Values estimated by a neural network for materials that may not exist

Within ML-r²SCAN, the a-HfO₂–TlSr interface (remark: a learned potential made the glass) is found to have an unrelaxed work of separation of 2.11 J/m².